Estimates for ideal, clean interfaces

Fm-3m HoAs(100) on Fm-3m Pt(111) by ML-predicted r2SCAN+rVV10 => interfacial work of separation 2.89 J/m^2
cubic ZrRu(110)/cubic MgAg(100) interface by ML-predicted r2SCAN+rVV10 => interfacial work of separation 2.55 J/m^2
cubic AlSb(110)/rhombohedral RbHoSe$_2$(10$\bar{1}$4) interface by ML-predicted r2SCAN+rVV10 => interfacial work of separation 0.47 J/m^2
cubic LuIr$_2$(111)/orthorhombic BeO$_2$H$_2$(101) interface by ML-predicted r2SCAN+rVV10 (remark: this method failed a lab check: work of separation) => interfacial work of separation 1.02 J/m^2
Fm-3m Ac(100) on R32 Ni3Se2(11-20) by ML-predicted r2SCAN+rVV10 => interfacial work of separation 3.01 J/m^2
Pm-3m ErMg(100) on R-3 CaSnO3(10-14) by ML-predicted r2SCAN+rVV10 (remark: this method failed a lab check: work of separation) => interfacial work of separation 3.1 J/m^2
tetragonal HfSiO$_4$(100)/cubic PbSe(110) interface by ML-predicted r2SCAN+rVV10 => interfacial work of separation 0.9 J/m^2
cubic TbMg(111)/trigonal HfS$_2$(0001) interface by ML-predicted r2SCAN+rVV10 (remark: this method failed a lab check: work of separation) => interfacial work of separation 1.87 J/m^2
cubic SmRh(100)/tetragonal Ca$_4$As$_2$O(001) interface by ML-predicted r2SCAN+rVV10 (remark: this method failed a lab check: work of separation) => interfacial work of separation 1.81 J/m^2
P6/mmm FeSn(20-21) on P63/mmc Ti(10-11) by ML-predicted r2SCAN+rVV10 => interfacial work of separation 3.48 J/m^2
cubic Pt(110)/cubic Mg$_2$GeO$_4$(110) interface by ML-predicted r2SCAN+rVV10 (remark: this method failed a lab check: work of separation) => interfacial work of separation 2.08 J/m^2
orthorhombic Pd$_2$B(110)/cubic CoGa(111) interface by ML-predicted r2SCAN+rVV10 => interfacial work of separation 3.39 J/m^2